| Compound | Space group | Functional | Vibrational Helmholtz energy A_vib at 100 K [meV per atom] |
|---|---|---|---|
| Ca2Ga4MnO13Te | Cmm2 | ML-r2SCAN+U+rVV10 | 69.7 |
| Ca3Nb6V6SnAs2O39 | C2/c | ML-r2SCAN | 70.6 |
| RbAl11O17 (rubidium aluminum oxide) | P63/mmc | ML-r2SCAN | 89.0 |
| B4C3La3Ni4 | P4/mmm | ML-r2SCAN | 62.6 |
| CsSrBe3F9 (cesium strontium beryllium fluoride) | P-6c2 | ML-r2SCAN | 63.3 |
| CuS3Sb | R-3 | ML-r2SCAN+rVV10 | 35.6 |
| RaSrZrGeO6 | P1 | ML-r2SCAN | 55.7 |
| Sc3Mn2IO8 | P21/c | ML-r2SCAN+U | 62.9 |
| Cu2Mg3O7Si | Pnn2 | ML-r2SCAN | 75.1 |
| Ca3FeHf6Mg2O18 | P-1 | ML-r2SCAN+U | 61.7 |
| Mn(C4H4As2)2(SeCAs)2 | C2/m | ML-r2SCAN+rVV10 | 150.1 |
| Zr2O(AsO4)2 | Cmce | ML-r2SCAN | 73.4 |